Learned estimates of DFT results for known or invented materials.

Within ML-HSE06 hybrid DFT, TiAgLiO3 (C2/c) is found to have a ΔE_f of -2.15 eV per atom.
Within ML-r2SCAN+rVV10 with HSE06 band edges, CuAu(101) on a LiCl(001) (rock salt type) substrate is found to have a φ_Bn of 4.33 eV.
YC2 on AlN(000-1) was studied in ML-r2SCAN with HSE06 band edges (remark: this method failed a lab check), where its φ_Bn equals 2.65 eV.
amorphous Hf0.7Sc0.3O1.85 deposited on 4H-SiC was studied in ML-r2SCAN with hybrid band edges (remark: a learned potential made the glass; this method failed a lab check), where its conduction band discontinuity (insulator relative to the semiconductor) equals 0.80 eV.
AlLi2F5 (Cmcm) was studied in ML-r2SCAN meta-GGA, where its effective hole mass equals 6.3 m0.
CaTe5C3 (P1) was studied in ML-r2SCAN meta-GGA, where its estimated VBM–CBM gap equals 0.07 eV.
Within ML-r2SCAN with HSE06's shift, a-Sb43Fe12Te45 (remark: a learned potential made the glass; this method failed a lab check) is found to have an estimated Tauc band gap of 0.67 eV.
SnAg2F6 (P4_2/mnm) was studied in ML-HSE06 hybrid DFT, where its estimated VBM–CBM gap equals 3.27 eV.
Within ML-r2SCAN+rVV10 with HSE06 band edges, the 1L-arsenene/Cu(110) interface (remark: this method failed a lab check) is found to have a φ_Bn of 0.64 eV.
Within ML-r2SCAN+rVV10 with HSE06 band edges, Ga(010) on a MgWO4(010) (wolframite type) substrate is found to have a φ_Bn of 0.85 eV.
Y3PPb5 (I4/mcm) was studied in ML-r2SCAN meta-GGA, where its ΔE_f equals -0.60 eV per atom.
Within ML-r2SCAN meta-GGA, the (10-12) surface plane of SnPt2Sb (P-6m2) is found to have a surface energy of 0.99 J m-2.
amorphous 67SiO2-23.1CaO-9.9Ta2O5 (mol%) was studied in ML-r2SCAN with HSE06's shift (remark: a learned potential made the glass; this method failed a lab check), where its estimated Tauc band gap equals 5.44 eV.
Within ML-r2SCAN+rVV10, BaCaCuW (R3m) is found to have an ω_p of 2.71 eV.
GaScN2 (Pnma) was studied in ML-r2SCAN meta-GGA, where its electron band mass equals 0.91 m0.
Within ML-r2SCAN meta-GGA, FeV2Ti8 (C2/m) is found to have an average linear thermal expansion coefficient at 300 K of 8.3 ×10⁻⁶ K⁻¹.